Estimates for ideal, clean interfaces

crystal, method, remark, result
HfSe3(10-1)/cubic HfO2(110) interface, ML-estimated r2SCAN+rVV10, -, work of interfacial separation 0.92 J m-2
Pm-3m LuMg(100) on Cmcm HfGe2(001), ML-estimated r2SCAN+rVV10, -, work of interfacial separation 2.8 J m-2
Pm-3m PrB6(111) on P63/mmc AlTi4N3(0001), ML-estimated r2SCAN+rVV10, -, work of interfacial separation 4.04 J m-2
Cr2AlC(0001)/AlF3(0001) interface, ML-estimated r2SCAN+rVV10, this method failed a lab check: work of separation, work of interfacial separation 0.89 J m-2
Pm-3m ThRh3(111) on Pm-3m Ti3AlN(100), ML-estimated r2SCAN+rVV10, -, work of interfacial separation 3.73 J m-2
Im-3m K(100) on Fm-3m SrTe(100), ML-estimated r2SCAN+rVV10, this method failed a lab check: work of separation, work of interfacial separation 0.25 J m-2
Co2MnGe(100)/VRh3(100) interface, ML-estimated r2SCAN+rVV10, -, work of interfacial separation 5.03 J m-2
Pnma PbCl2(101) on R-3m KYS2(10-14), ML-estimated r2SCAN+rVV10, -, work of interfacial separation 0.56 J m-2
Sr(001) in contact with N-ended tungsten carbide-structured TaN(0001), ML-estimated r2SCAN+rVV10, "this method has passed no lab check, and failed one on pairs that react", work of separation (WoS) 3.38 J m-2
P6/mmm MgB2(0001) on Fm-3m LuS(100), ML-estimated r2SCAN+rVV10, -, work of interfacial separation 3.41 J m-2
Im-3m Li(110) on Cmcm BaPdS2(010), ML-estimated r2SCAN+rVV10, this method failed a lab check: work of separation, work of interfacial separation 1.45 J m-2
MnAl(001)/Zr2Si(211) interface, ML-estimated r2SCAN+rVV10, -, work of interfacial separation 3.57 J m-2
HoTl(100)/Nb2C(100) interface, ML-estimated r2SCAN+rVV10, -, work of interfacial separation 3.62 J m-2
Pnma Ni2Si(101) on P-421c Pd4S(110), ML-estimated r2SCAN+rVV10, -, work of interfacial separation 3.75 J m-2
V(110) in contact with Mg-ended KMgF3(001), ML-estimated r2SCAN+rVV10, this method failed a lab check: a work of adhesion's change between two substrates, work of separation (WoS) 0.62 J m-2
FeSe2(001)/TlF3(010) interface, ML-estimated r2SCAN+rVV10, -, work of interfacial separation 1.53 J m-2
CdBr2(0001)/LiH(100) interface, ML-estimated r2SCAN+rVV10, -, work of interfacial separation 0.23 J m-2
Fd-3m ZnFe2O4(100) on Pm-3m Mg3NF3(100), ML-estimated r2SCAN+rVV10, -, work of interfacial separation 1.64 J m-2
RbHoS2(0001)/K2PtS2(011) interface, ML-estimated r2SCAN+rVV10, -, work of interfacial separation 0.51 J m-2
Cu3NbS4(100)/KMgH3(100) interface, ML-estimated r2SCAN+rVV10, -, work of interfacial separation 0.7 J m-2
HfSi2(010)/TlCl(110) interface, ML-estimated r2SCAN+rVV10, this method failed a lab check: work of separation, work of interfacial separation 1.25 J m-2
V3Sb(100)/MgWO4(110) interface, ML-estimated r2SCAN+rVV10, this method failed a lab check: work of separation, work of interfacial separation 1.91 J m-2
Ag(100)/Cu3Al(100) interface, ML-estimated r2SCAN+rVV10, -, work of interfacial separation 2.42 J m-2
TaB(010)/Cs2S3(110) interface, ML-estimated r2SCAN+rVV10, this method failed a lab check: work of separation, work of interfacial separation 1.25 J m-2
TbAs(100)/CoGe(001) interface, ML-estimated r2SCAN+rVV10, -, work of interfacial separation 2.15 J m-2
Ga(111)/Cu2SnTe3(010) interface, ML-estimated r2SCAN+rVV10, -, work of interfacial separation 0.86 J m-2
Fd-3m ZnGa2O4(100) on I4/mcm SrS2(112), ML-estimated r2SCAN+rVV10, -, work of interfacial separation 1.55 J m-2
Pm-3m NbIr3(110) on P-3m1 BaMg2P2(0001), ML-estimated r2SCAN+rVV10, this method failed a lab check: work of separation, work of interfacial separation 3.35 J m-2
Pt3Si(110)/Ti2O(10-10) interface, ML-estimated r2SCAN+rVV10, -, work of interfacial separation 5.31 J m-2
cubic La(111)/RbNdS2(10-11) interface, ML-estimated r2SCAN+rVV10, this method failed a lab check: work of separation, work of interfacial separation 0.8 J m-2
TiB2(10-12)/cubic ZrO2(110) interface, ML-estimated r2SCAN+rVV10, this method failed a lab check: work of separation, work of interfacial separation 2.33 J m-2
NbRu(110)/Ge(111) interface, ML-estimated r2SCAN+rVV10, this method failed a lab check: work of separation, work of interfacial separation 3.21 J m-2